Machine-learning estimates, not calculations

With surrogate HSE06, we obtain for a Mg_Al-Lu_Al pair in α-alumina (space group R-3c, rhombohedral) (remark: shallow levels aren't counted) a (+/0) charge transition level above the VBM of 0.39 eV.
Calculations on a Zr_Si-Hf_Si pair in β-silicon nitride (space group P63/m, hexagonal) with surrogate HSE06 yield a binding energy of the complex (positive = bound) for Hf_Si⁰ + Zr_Si⁰ ⇌ (Hf_Si-Zr_Si)⁰ of 0.03 eV.
With ML-estimated HSE06, we obtain for Cu on In's site next to Si on In's site in zinc-blende InP (space group F-43m) (remark: shallow levels aren't counted) a (+/0) charge transition level above the VBM of 0.03 eV.
Calculations on the complex formed by interstitial vanadium and a lanthanum dopant on a boron site in h-boron nitride (space group P63/mmc, hexagonal) with ML-predicted HSE06 yield a binding energy of the complex (positive = bound) for neutral pair from neutral constituents of 1.9 eV.
Calculations on a Cl_i-O_C pair in carbon (space group Fd-3m, cubic) with surrogate HSE06 (remark: shallow levels aren't counted) yield a (0/-) charge transition level above the VBM of 3.28 eV.
Calculations on interstitial C next to interstitial vanadium (V, which isn't a vacancy) in diamond cubic Si (space group Fd-3m) with estimated HSE06 yield a binding energy of the complex (positive = bound) for p-type limit, EF = Ev of 1.32 eV.
Calculations on Al on Hf's site next to Li on Hf's site in HfZrO4 (space group Pc) (an ordered alloy) with ML-predicted HSE06 yield a binding energy of the complex (positive = bound) for Al_Hf⁻ + Li_Hf³⁻ ⇌ (Al_Hf-Li_Hf)⁴⁻ of -0.04 eV.
Calculations on a Sr_Hf-S_O pair in hafnium oxide (space group Pca21, orthorhombic) with ML-predicted HSE06 yield a binding energy of the complex (positive = bound) for S_O²⁻ + Sr_Hf²⁻ ⇌ (S_O-Sr_Hf)⁴⁻ of 0.17 eV.
With ML-r²SCAN, we obtain for v_Si-mediated Mn_Si diffusion in orthorhombic nickel monosilicide a migration barrier of 1.75 eV.
Calculations on v_Ca-mediated Nb_Ca diffusion in fluorite-type calcium fluoride (2- charge state) with surrogate r²SCAN yield a migration barrier of 2.48 eV.
Calculations on a Ni_i-v_Ge pair in germanium-I with estimated HSE06 yield a binding energy of the complex (positive = bound) for v_Ge²⁻ + Ni_i⁰ ⇌ (v_Ge-Ni_i)²⁻ of 1.31 eV.
Calculations on Ga on Si's site next to interstitial N in 4H-SiC (space group P63mc) with ML-predicted HSE06 yield a binding energy of the complex (positive = bound) for Ga_Si⁻ + N_i⁻ ⇌ (Ga_Si-N_i)²⁻ of -0.55 eV.
Calculations on the complex formed by interstitial vanadium and a magnesium dopant on a silicon site in quartz (silica) (space group P3221, trigonal) with ML-HSE06 yield a binding energy of the complex (positive = bound) for neutral pair from neutral constituents of 7.41 eV.
Calculations on As on O's site next to Cl on O's site in cubic Y2O3 (space group Ia-3) with ML-estimated HSE06 (remark: shallow levels aren't counted) yield a (-/2-) charge transition level above the VBM of 5.44 eV.
Calculations on v_O-mediated C_O diffusion in garnet YAG (neutral charge state) with ML-predicted r²SCAN yield a migration barrier of 1.87 eV.
With surrogate HSE06, we obtain for a Li_In-Ca_In pair in c-indium oxide a binding energy of the complex (positive = bound) for n-type limit, EF = Ec of -0.73 eV.
With ML-predicted HSE06, we obtain for Ca on Ga's site next to Re on Zn's site in InGaZnO4 (space group P2/m) (an ordered alloy) (remark: shallow levels aren't counted) a (3+/2+) charge transition level above the VBM of 1.3 eV.
Calculations on interstitial vanadium diffusion in zircon-type ZrSiO4 (3+ charge state) with ML-r²SCAN yield a migration barrier of 0.71 eV.
With ML-predicted HSE06, we obtain for Si on Zr's site next to interstitial Na in monoclinic ZrO2 (space group P21/c) (remark: shallow levels aren't counted) a (+/-) charge transition level above the VBM of 4.58 eV.
With ML-HSE06, we obtain for a Na_i-Li_i pair in w-aluminum nitride a binding energy of the complex (positive = bound) for p-type limit, EF = Ev of -0.33 eV.
Calculations on v_Te-mediated I_Te diffusion in zinc-blende ZnTe (3+ charge state) with ML-predicted HSE06 yield a migration barrier of 1.54 eV.
With ML-HSE06, we obtain for a Si_S-Ca_W pair in 2H-tungsten disulfide (space group P63/mmc, hexagonal) (remark: shallow levels aren't counted) a (0/-) charge transition level below the CBM of 0.67 eV.
With estimated HSE06, we obtain for a Te_O-F_O pair in rutile (titanium dioxide) (remark: shallow levels aren't counted) a (3+/+) charge transition level above the VBM of 1.38 eV.
With surrogate HSE06, we obtain for Sr on Ga's site next to Zn on Ga's site in β-Ga2O3 (space group C2/m) a binding energy of the complex (positive = bound) for Sr_Ga⁰ + Zn_Ga⁺ ⇌ (Sr_Ga-Zn_Ga)⁺ of 0.56 eV.
Calculations on interstitial iodine (I_i) diffusion in hexagonal lanthanum oxide (1- charge state) with surrogate r²SCAN yield a migration barrier of 0.89 eV.
With ML-HSE06, we obtain for interstitial Cr next to interstitial Na in wurtzite GaN (space group P63mc) (remark: shallow levels aren't counted) a (3+/2+) charge transition level above the VBM of 1.21 eV.
With ML-HSE06, we obtain for a Hf_Zn-C_Zn pair in wurtzite zinc oxide (remark: shallow levels aren't counted) a (4+/2+) charge transition level above the VBM of 1.32 eV.
With estimated HSE06, we obtain for a Ta_Ge-C_O pair in rutile germanium dioxide (space group P42/mnm, tetragonal) (remark: shallow levels aren't counted) a (5+/3+) charge transition level above the VBM of 1.08 eV.
With surrogate HSE06, we obtain for a Ge_Al-Be_La pair in rhombohedral lanthanum aluminate a binding energy of the complex (positive = bound) for Be_La⁻ + Ge_Al⁺ ⇌ (Be_La-Ge_Al)⁰ of 0.34 eV.
Calculations on a Cr_i-B_Ga pair in ZB gallium arsenide with estimated HSE06 (remark: shallow levels aren't counted) yield a (+/0) charge transition level below the CBM of 0.39 eV.
Calculations on Ag on Sn's site next to interstitial Cu in rutile SnO2 (space group P42/mnm) with ML-predicted HSE06 yield a binding energy of the complex (positive = bound) for Ag_Sn²⁻ + Cu_i⁺ ⇌ (Ag_Sn-Cu_i)⁻ of 3 eV.
Calculations on a Lu_Mg-Be_Mg pair in magnesium oxide (space group Fm-3m, cubic) with ML-estimated HSE06 (remark: shallow levels aren't counted) yield a (-/2-) charge transition level above the VBM of 6.52 eV.